monoclinic SrTi2In2Fe2O11 (C2/c, no. 15) (300 K) was studied in ML-r²SCAN, where its kL (no isotope scattering) equals 3.12 W m-1 K-1.
Ca3InGaGeS7 (Cmc21) (at 300 K) was studied in ML-r2SCAN+rVV10, where its kL (no isotope scattering) equals 1.18 W m-1 K-1.
Within ML-r2SCAN+U, monoclinic Li2Zr2MnCo2Br18 (C2/m, no. 12) (300 K) is found to have a kL (no isotope scattering) of 0.62 W m-1 K-1.
Within ML-r²SCAN, orthorhombic YNbRh2Bi2 (Pmn21, no. 31) (300 K) is found to have a kL (no isotope scattering) of 6.1 W m-1 K-1.
Within ML-r2SCAN+rVV10, SrBeTe2 (I-42d) is found to have a r2SCAN-BTE orientationally averaged lattice thermal conductivity at 300 K in the isotopically pure limit of 1.21 W m-1 K-1.
monoclinic Sr2LaAsO6 (P21/c, no. 14) was studied in ML-r²SCAN, where its r2SCAN-BTE orientationally averaged lattice thermal conductivity at 300 K in the isotopically pure limit equals 2.31 W m-1 K-1.
tetragonal GaPO4 (I-4, no. 82) was studied in ML-r²SCAN, where its r2SCAN-BTE orientationally averaged lattice thermal conductivity at 300 K in the isotopically pure limit equals 5.3 W m-1 K-1.
tetragonal LaIn3Se6 (I4/m, no. 87) was studied in ML-r2SCAN+rVV10, where its r2SCAN-BTE orientationally averaged lattice thermal conductivity at 300 K in the isotopically pure limit equals 1.12 W m-1 K-1.